Estimated by a model fitted to DFT

| Compound | Method | Remark | Result |
|---|---|---|---|
| α2-Ti3Al(10-10) grown on rhombohedral RbLaS2(10-14) | ML-r2SCAN+rVV10 | this method failed a lab check: work of separation | interface separation energy 1.65 J/m2 |
| tetragonal TiAl(101) grown on tetragonal Nb3Si2(111) | ML-r2SCAN+rVV10 | - | interface separation energy 3.64 J/m2 |
| cubic ScNiBi(110) grown on cubic NaBr(100) | ML-r2SCAN+rVV10 | - | interface separation energy 0.44 J/m2 |
| ferroelectric orthorhombic ZrO2(100) grown on cubic RbI(110) | ML-r2SCAN+rVV10 | - | interface separation energy 0.43 J/m2 |
| hexagonal WN(0001) grown on triclinic HfZrO4(101) [baddeleyite (-101)] | ML-r2SCAN+rVV10 | this method failed a lab check: work of separation | interface separation energy 2.33 J/m2 |
| orthorhombic CaAg(111) grown on rhombohedral NiS(11-20) | ML-r2SCAN+rVV10 | - | interface separation energy 2.15 J/m2 |
| Sc(0001) on top of B-terminated TiB2(0001) (aluminium diboride type) | ML-r2SCAN+rVV10 | this method has passed no lab check, and failed one on pairs that react | work of interfacial separation per unit area 6.08 J/m2 |
| orthorhombic CaAg(010) grown on tetragonal FeF2(110) | ML-r2SCAN+rVV10 | this method failed a lab check: work of separation | interface separation energy 2.19 J/m2 |
| orthorhombic Cu2CdGeS4(010) grown on rhombohedral MgCN2(01-12) | ML-r2SCAN+rVV10 | - | interface separation energy 0.34 J/m2 |
| trigonal TiSe2(0001) grown on cubic Fe3O4(111) | ML-r2SCAN+rVV10 | - | interface separation energy 1.71 J/m2 |
| F-43m GaAs(110) on Cmc21 Bi2GeO5(100) | ML-r2SCAN+rVV10 | - | interface separation energy 1.13 J/m2 |
| hexagonal MoC(11-20) grown on tetragonal TiGa3(101) | ML-r2SCAN+rVV10 | - | interface separation energy 3.68 J/m2 |
| C2/m CuAl(10-1) on R-3m PdCoO2(0001) | ML-r2SCAN+rVV10 | - | interface separation energy 4.76 J/m2 |
| fcc Ag(100) grown on tetragonal Cu2HgSiTe4(001) | ML-r2SCAN+rVV10 | this method failed a lab check: work of separation | interface separation energy 0.97 J/m2 |
| AlB2-type YSi2(10-11) grown on tetragonal TaO2(100) | ML-r2SCAN+rVV10 | - | interface separation energy 1.09 J/m2 |
| hexagonal SrAg5(0001) grown on cubic V3Sn(100) | ML-r2SCAN+rVV10 | - | interface separation energy 2.18 J/m2 |